Estimates, from a fitted model

For each compound: ML-estimated band gap [electron-volts]; ML-estimated elastic modulus [GPa]
Cu2Hg3Te4: 0.42 47.6
Mn0.3Zn0.7O: 2.98 112
HoOBr: 5.61 69
Ga4.2Al0.8GePb4S12: 2.35 48.3
Cs6Nd21Se34Br: 1.99 57
CaH22C16N2Cl6F2: 3.89 10.5
EuGdSCl2: 1.53 57
Li2HgGeS2.3Se1.7: 2.23 42.9